Rough figures, taken from calculations and perturbed at random.

Q: What is the approximate r²SCAN+rVV10 work of separation for cubic GaP (110) covered by cubic CoSi (110) (remark: this method failed a lab check: work of separation)? A: about 1.89 J/m².
The approximate hybrid DFT (HSE06) migration barrier (in all three dimensions) for diffusion of the Cd(Ca)-V(Ca) complex in calcium fluoride (Fm-3m, No. 225, fluorite-type, doubly negative) is about 2.14 eV.
The binding energy (positive if they attract) (between neutral defects) that approximate hybrid DFT (HSE06) assigns to the boron vacancy neighboring boron-site beryllium (VB–BeB) in h-boron nitride (P6_3/mmc, No. 194) (remark: Be_B–v_B(0) can rearrange into a lower defect; Be_B–v_B(0) has rearranged away from the named sites; Be_B–v_B can rearrange into a lower defect; v_B can rearrange into a lower defect) is about 2.67 eV.
Applied to As on Si's site next to P on Si's site in zinc-blende SiGe (F-43m, an ordered alloy) (remark: As_Si–P_Si(+1) can rearrange into a lower defect; As_Si–P_Si can rearrange into a lower defect; P_Si(+1) can rearrange into a lower defect), approximate hybrid DFT (HSE06) gives the binding energy (positive if they attract) (between neutral defects) as 0.05 eV.
Note on hafnium-site yttrium neighboring hafnium-site titanium (YHf–TiHf) in ferroelectric orthorhombic hafnium oxide: binding energy (positive if they attract) (Ti_Hf(-1) + Y_Hf(-1) → Ti_Hf–Y_Hf(-2)) with approximate hybrid DFT (HSE06) is about -0.33 eV.
The approximate DFT (r2SCAN) result for the segregation energy (from the interior of InP) of the Sn-on-Al or Sn-on-In substitutional defect at the interface of In0.5Al0.5As on (001) InP (1.43 x 10^14 cm^-2) is -0.07 eV.
For the BaSnO3/SrHfO3 heterojunction, coherently strained to (001)-oriented BaSnO3, we find the approximate dielectric-dependent hybrid + spin-orbit coupling hole barrier from the first layer into the second to be -0.12 eV.
Density functional theory with approximate DFT (r2SCAN) puts the transition level above valence band (-2/-3) for Be on Ga's site next to a vacancy of Ga in zinc-blende GaAs (F-43m) (remark: Be_Ga–v_Ga can rearrange into a lower defect) at 1.0 eV.
For the hole barrier for Si0.8Ga0.2O1.9 on GaAs (remark: a learned potential made the glass; this method failed its lab check), the approximate r²SCAN with hybrid band edges value is 4.35 eV.
Within approximate r²SCAN+rVV10 with HSE06 band edges, the valence offset (film less substrate) for orthorhombic Bi2S3 (100)/cubic BeSe (100) comes to about -1.2 eV.
In approximate hybrid DFT (HSE06), the metastable transition level below conduction band (+1/0) associated with Al on Si's site next to C on N's site in Si2N2O (Cmc21) is 5.47 eV.
The short answer is that the approximate DFT (r2SCAN) activation energy of diffusion for diffusion of the Zn(Rh)-V(Rh) complex in rhodium (Fm-3m, No. 225, fcc) is 3.20 eV.
Note on gallium-site silicon neighboring nitrogen-site arsenic (SiGa–AsN) in alpha-gallium nitride: lowest energy found relative to the nearest pair (charge +1, 3.73 Å apart) with approximate DFT (r2SCAN) is -0.16 eV.
The lowest energy found relative to the nearest pair (charge -2, 4.63 Å apart) obtained with approximate DFT (r2SCAN) for zirconium-site germanium neighboring oxygen-site carbon (GeZr–CO) in m-zirconia is about 1.12 eV.
